Neural-network predictions for known or invented materials (not calculations).

formula, space group, method, result
MnGa4Al5, P4/mmm, ML-DFT-r2SCAN, maximum sphere-projected spin moment 2.87 μB
ZnGd2S4, "C2/m, #12", ML-DD-r²SCANH with spin-orbit coupling, lowest direct band-to-band transition energy minus band gap in DD-r2SCANH 0.038 eV